Output of a DFT surrogate (not calculations).

* Pt3Sn (111)/zircon-type yttrium orthovanadate (100): ML-r²SCAN+rVV10 with HSE06 band edges n-type Schottky barrier height 0.7 eV